Surrogate-model predictions

ML-HSE06 hybrid DFT predicts that a nearest-neighbor Zn_In–Cl_i pair in bixbyite In2O3 in Ia-3 (remark: shallow levels aren't counted) has an ε(+/2+) − E_v of 0.27 eV. surrogate HSE06 hybrid DFT predicts that Y on Ga's site next to interstitial N in wurtzite GaN in P63mc has an association energy (energy cost of separating the pair) for Y_Ga (q = 0) + N_i (q = +3) ⇌ (Y_Ga–N_i) (q = +3) of 0.23 eV. surrogate HSE06 hybrid DFT gives interstitial Mg diffusion in θ-Al2O3 in C2/m (q = 0) a migration barrier of 0.53 eV. estimated HSE06 hybrid DFT gives a nearest-neighbor Ag_Zr–B_Zr pair in m-ZrO2 an association energy (energy cost of separating the pair) for Ag_Zr (q = -3) + B_Zr (q = -1) ⇌ (Ag_Zr–B_Zr) (q = -4) of 0.22 eV. estimated HSE06 hybrid DFT gives a nearest-neighbor Al_Ge–Zr_Ge pair in hexagonal GeO2 (remark: shallow levels aren't counted) an ε(−/0) − E_v of 1.73 eV. ML-estimated HSE06 hybrid DFT predicts that a nearest-neighbor F_i–O_i pair in beta-Ga2O3 has an association energy (energy cost of separating the pair) for F_i (q = -1) + O_i (q = -2) ⇌ (F_i–O_i) (q = -3) of 0.05 eV. ML-estimated HSE06 hybrid DFT gives a nearest-neighbor Ni_B–Cr_i pair in hexagonal BN (remark: shallow levels aren't counted) an ε(2−/−) − E_v of 5.03 eV. ML-estimated HSE06 hybrid DFT gives Al on Si's site next to Zn on Si's site in α-quartz SiO2 in P3221 (remark: shallow levels aren't counted) an ε(−/0) − E_v of 1.7 eV. ML-predicted HSE06 hybrid DFT predicts that a nearest-neighbor C_Hf–F_O pair in ferroelectric orthorhombic HfO2 has an association energy (energy cost of separating the pair) for C_Hf (q = -2) + F_O (q = +1) ⇌ (C_Hf–F_O) (q = -1) of 1.12 eV. surrogate HSE06 hybrid DFT gives a nearest-neighbor C_N–Li_i pair in 2H-AlN an association energy (energy cost of separating the pair) for C_N (q = +3) + Li_i (q = +1) ⇌ (C_N–Li_i) (q = +4) of -0.55 eV. ML-estimated HSE06 hybrid DFT gives P on C's site next to interstitial Li in 4H-SiC in P63mc (remark: shallow levels aren't counted) an ε(0/2+) − E_v of 2.51 eV. ML-predicted HSE06 hybrid DFT predicts that a nearest-neighbor Hf_Mg–Vac_O pair in MgO in Fm-3m has an association energy (energy cost of separating the pair) for Hf_Mg (q = 0) + Vac_O (q = 0) ⇌ (Hf_Mg–Vac_O) (q = 0) of 0.94 eV. ML-estimated r2SCAN meta-GGA predicts that diffusion of the C_P-Vac_P complex in zinc blende InP in F-43m (q = 0) has a migration barrier of 2.3 eV. surrogate HSE06 hybrid DFT predicts that a nearest-neighbor Te_Si–Fe_i pair in diamond cubic Si in Fd-3m (remark: shallow levels aren't counted) has an ε(0/+) − E_v of 0.89 eV. ML-estimated HSE06 hybrid DFT gives C on Zn's site next to Sn on Zn's site in wurtzite ZnO in P63mc an association energy (energy cost of separating the pair) for C_Zn (q = 0) + Sn_Zn (q = +2) ⇌ (C_Zn–Sn_Zn) (q = +2) of 0.96 eV. estimated HSE06 hybrid DFT gives vanadium (V, which isn't a vacancy) on C's site next to interstitial Na in C in Fd-3m an association energy (energy cost of separating the pair) for vanadium_C (q = 0) + Na_i (q = +1) ⇌ (vanadium_C–Na_i) (q = +1) of 0.79 eV. ML-estimated HSE06 hybrid DFT gives a nearest-neighbor Be_Si–La_Si pair in β-Si3N4 in P63/m (remark: shallow levels aren't counted) an ε(2−/−) − E_v of 2.06 eV. surrogate HSE06 hybrid DFT gives C on the La site next to a vanadium interstitial defect in hexagonal La2O3 in P-3m1 an association energy (energy cost of separating the pair) for Fermi energy at mid-gap of 1.52 eV. ML-estimated HSE06 hybrid DFT predicts that Pd migration by the interstitial mechanism in LaAlO3 in R-3c (rhombohedral, charge +3) has a migration barrier of 2.25 eV. ML-predicted HSE06 hybrid DFT predicts that C on Si's site next to Y on Zr's site in ZrSiO4 in I41/amd has an association energy (energy cost of separating the pair) for neutral pair from neutral constituents of 1.37 eV. ML-predicted HSE06 hybrid DFT predicts that F on Te's site next to interstitial Fe in zinc-blende CdTe in F-43m has an association energy (energy cost of separating the pair) for F_Te (q = +1) + Fe_i (q = 0) + e⁻ ⇌ (F_Te–Fe_i) (q = 0) of 0.56 eV. ML-estimated HSE06 hybrid DFT gives P on O's site next to interstitial Cl in α-SnO in P4/nmm an association energy (energy cost of separating the pair) for neutral pair from neutral constituents of 1.38 eV. ML-HSE06 hybrid DFT gives Ti on Ge's site next to interstitial Cl in diamond-cubic Ge in Fd-3m an association energy (energy cost of separating the pair) for Fermi energy at the conduction band edge of 0.53 eV.